ML-PBEsol + spin-orbit coupling gives Sc3NiPt2Zn3 (P-62m) a resistivity at 300 K of 41 μΩ cm.
ML-r2SCAN gives Sc/a-SiO2 (remark: a learned potential made the glass) a unrelaxed work of separation of 4.1 J/m².